However they are worded, all statements below give machine-learned estimates of the named method's results, not calculations or measurements. Some random noise has been added.

The ML-predicted HSE06 number for the pair binding strength (energy by which the neutral pair lies below its separate neutral constituents) of the Co_i defect adjacent to Sb at a site normally held by Ge in GeO2 (P3121) is about 1.2 eV.
With the ML-predicted HSE06 functional, the binding energy (drop in energy from two distant neutral defects to one neutral pair) for a pair of adjacent defects in AlN comprising the Br-on-N substitution and an interstitial N atom works out to about 2.8 eV.
If ML-predicted HSE06 is used for the nearest-neighbour pair of substitutional Se on the As site and one Mn atom in place of a host In atom in InGaAs2, the resulting defect binding energy (pair and separate parts all uncharged, positive means bound) is 0.3 eV.
Note on the Pt_i defect adjacent to the N_i defect in Si3N4: pairing energy (isolated neutral defects minus neutral pair, positive if bound) with ML-predicted HSE06 is 3.7 eV.
The binding energy (separated minus paired, all defects neutral) that ML-predicted HSE06 assigns to the Hf_i defect directly beside C occupying one S site in ZnS is 5.3 eV.
We consider a single Zr interstitial and one Ta atom in an interstitial position in adjacent positions in the zinc-blende CdTe lattice, for which the ML-predicted HSE06 defect-pair binding energy (all species neutral, positive for attraction) is 2.1 eV.
The ML-predicted HSE06 data give the binding energy (separated minus paired, all defects neutral) for the P-on-O substitution and the Bi_O substitutional defect side by side in polar orthorhombic HfO2 as 1.5 eV.
Here the neutral binding energy (referenced to the two isolated neutral defects, positive if pairing is favoured) for the 1NN complex of the N_O substitutional defect with substitutional Br on the O site in SrTiO3 (I4/mcm) is given by ML-predicted HSE06 as 2.8 eV.
The binding energy (cost of moving the two defects far apart, all species neutral) obtained with ML-predicted HSE06 for a defect pair in zircon, ZrSiO4 with the Be-on-Si substitution next to an interstitial H atom is about 5.2 eV.
The predicted neutral binding energy (referenced to the two isolated neutral defects, positive if pairing is favoured) for a vacant Al site directly beside Mg at a site normally held by Al in zinc-blende AlAs, using ML-predicted HSE06, is about 1.0 eV.
The value we adopt for the ML-predicted HSE06 neutral binding energy (referenced to the two isolated neutral defects, positive if pairing is favoured) of Au occupying one Ti site as a nearest neighbour of Te at a site normally held by O in anatase TiO2 is 1.92 eV.
The table lists the ML-predicted HSE06 pair binding energy (energy of the isolated neutral defects minus that of the neutral pair) for the nearest-neighbour configuration of a single F adatom and N on the S sublattice in monolayer WS2 as 1.7 eV.
For the neutral complex binding energy for the 1NN complex of Cd occupying one Zn site with N occupying one O site in ZnO, the ML-predicted HSE06 value is 0.37 eV.
The neutral-state binding energy for the 1NN complex of the Hf_i defect with one P atom in place of a host O atom in rock-salt MgO, according to ML-predicted HSE06, is 6.2 eV.
